# Learned estimates of DFT results for known or invented materials (not simulated directly)

We ran ML-r²SCAN on Sc2Co3Ga in P63/mmc and found that its shear modulus is 51 GPa.
We ran ML-r²SCAN on CuZn2SeO6 in C2/c and found that its shear modulus is 51 GPa.
We ran ML-r²SCAN on rhombohedral GaInCu₂Ni₂Ta₂ in R3m and found that its shear modulus is 57 GPa.
When MgGa3Ni16Mo4 in C2/m is calculated with ML-r²SCAN, the shear modulus is 91 GPa.